Values estimated by a neural network for real and hypothetical materials (not calculations):

With ML-r²SCAN+rVV10 with HSE06 band edges, we obtain for a NbSe₂ (0001)/Cu₃TaS₄ (100) stack (remark: this method failed a lab check) an n-type SBH of 2.14 eV. With ML-r²SCAN+rVV10 with HSE06 band edges, we obtain for Pbcn Mo2C(010) on C2/c SrSiO3(11-1) (remark: this method failed a lab check) an n-type SBH of 1.77 eV. Calculations on Pm-3m YbIn(111) on P-31m BaSb2O6(11-20) with ML-r²SCAN+rVV10 with HSE06 band edges (remark: this method failed a lab check) yield an n-type SBH of 0.41 eV. With ML-r²SCAN+rVV10 with HSE06 band edges, we obtain for Fm-3m Al(100) on P4/nmm ThOS(001) (remark: this method failed a lab check) an n-type SBH of -0.29 eV. With ML-r²SCAN+rVV10 with HSE06 band edges, we obtain for a Nb (110)/LaCrO₃ (100) stack (remark: this method failed a lab check) an n-type SBH of 1.36 eV. With ML-r²SCAN+rVV10 with HSE06 band edges, we obtain for Fm-3m Co2MnGe(100) on F-43m GaAs(110) (remark: this method failed a lab check) an n-type SBH of 0.63 eV. With ML-r²SCAN+rVV10 with HSE06 band edges, we obtain for Pnma Pd3B(010) on Fm-3m PbS(100) (remark: this method failed a lab check) an n-type SBH of -0.03 eV. With ML-r²SCAN+rVV10 with HSE06 band edges, we obtain for a Nb₄AlC₃ (0001)/CdTe (111)B stack, fit 3 (remark: this method failed a lab check) an n-type SBH of 0.29 eV. Calculations on a Mo₃Ga (100)/cubic ZnS (111)A stack with ML-r²SCAN+rVV10 with HSE06 band edges (remark: this method failed a lab check) yield an n-type SBH of 1.40 eV. With ML-r²SCAN+rVV10 with HSE06 band edges, we obtain for a K (111)/Cu₂ZnSiTe₄ (103) stack (remark: this method failed a lab check) an n-type SBH of 0.38 eV. With ML-r²SCAN+rVV10 with HSE06 band edges, we obtain for P-3m1 ZrTe2(0001) on P42/nmc ZrO2(001) (remark: this method failed a lab check) an n-type SBH of 2.00 eV. With ML-r²SCAN+rVV10 with HSE06 band edges, we obtain for a PrCd (100)/ScAl₃N₄ (010) [wurtzite (11-20)] stack (remark: this method failed a lab check; 4f levels left out) an n-type SBH of 2.05 eV. Calculations on a TiSi (001)/GaTe (20-1) stack with ML-r²SCAN+rVV10 with HSE06 band edges (remark: this method failed a lab check) yield an n-type SBH of 0.56 eV. With ML-r²SCAN+rVV10 with HSE06 band edges, we obtain for a V (100)/AgInTe₂ (110) stack (remark: this method failed a lab check) an n-type SBH of 0.02 eV. Calculations on a Ti (10-11)/AlGa₃N₄ (010) [wurtzite (11-20)] stack with ML-r²SCAN+rVV10 with HSE06 band edges (remark: this method failed a lab check) yield an n-type SBH of 1.17 eV. With ML-r²SCAN+rVV10 with HSE06 band edges, we obtain for a Hf₃AlN (021)/CaO₂ (001) stack (remark: this method failed a lab check) an n-type SBH of 2.64 eV.